Estimates, from a fitted model

# ML-estimated band gap [electron volts]; ML-estimated Debye temperature [K]; ML-estimated thermal conductivity [W/(cm K)]
LaTePO6 is 5.00 350 0.0215
Ga13Tl3O21 is 3.73 380 0.0321
Hf0.75Zr2Ti0.25Se6 is 0.74 210 0.0277
AlH2ClO5 is 7.43 460 0.0278
Zr4Al20C19 is 1.17 730 0.098
AuBiS2 (R-3m) is 0.89 160 0.0094
Li2NiSe8Sn3 is 0.90 200 0.0092
Sn0.85Ge0.15O is 1.81 280 0.0232
Ba2DySnSbO7 is 3.36 370 0.0126
Sb4Br3Cl9 is 3.59 140 0.0055
Mg2BAsO6 (P-1) is 5.50 610 0.052
LiYb(IO3)4 is 3.40 260 0.0148
Sr1.4112Ba0.3528H2.529Br (P-3m1) is 3.19 280 0.0163
Ga1.96Ag0.04S2.95 is 2.90 310 0.0262
Al0.5In0.5N is 2.86 560 0.275
Sr3BiO3F3 is 3.59 310 0.0138